# Predictions of a model fitted to DFT for possibly hypothetical materials

With ML-r²SCAN+rVV10, we obtain for α-MoB-structured MoB(112) covered by Al(001) (remark: this method failed a lab check) a work of separation of 3.15 J/m².
With ML-r²SCAN+rVV10, we obtain for TiAl-ended antiperovskite-structured Ti₃AlC(001) covered by NiAl(110) (remark: this method failed a lab check) a work of separation of 2.93 J/m².
With ML-r²SCAN+rVV10, we obtain for NiAl(110) on TiO2(001) (anatase structure) (remark: this method failed a lab check) a work of separation of 1.16 J/m².
With ML-r²SCAN+rVV10, we obtain for lithiophosphate-structured Li₃PO₄(010) covered by V(110) (remark: this method failed a lab check) a work of separation of 0.86 J/m².
With ML-r²SCAN+rVV10, we obtain for CrB-structured VB(101) covered by TiAl(101) (remark: this method failed a lab check) a work of separation of 4.20 J/m².
With ML-r²SCAN+rVV10, we obtain for ruthenium diboride-structured RuB₂(110) covered by Pb(001) (remark: this method failed a lab check) a work of separation of 1.56 J/m².
With ML-r²SCAN+rVV10, we obtain for SiO₂(110) (rutile type) covered by Be(0001) (remark: this method failed a lab check) a work of separation of 0.79 J/m².
Calculations on NiAl(110) on B-ended AlB2(0001) (aluminium diboride structure) with ML-r²SCAN+rVV10 (remark: this method failed a lab check) yield a work of separation of 3.14 J/m².
Calculations on α-MoB-structured MoB(112) covered by Ni(111) with ML-r²SCAN+rVV10 (remark: this method failed a lab check) yield a work of separation of 4.51 J/m².
Calculations on AgMg(110) on LaOCl(001) (matlockite structure) with ML-r²SCAN+rVV10 (remark: this method failed a lab check) yield a work of separation of 0.31 J/m².
Calculations on Ir(111) on Ca-ended CaSnO3(010) (orthorhombic perovskite structure) with ML-r²SCAN+rVV10 (remark: this method failed a lab check) yield a work of separation of 1.13 J/m².
With ML-r²SCAN+rVV10, we obtain for Sr-ended orthorhombic perovskite-structured SrZrO₃(101) covered by Cu(111) (remark: this method failed a lab check) a work of separation of 1.00 J/m².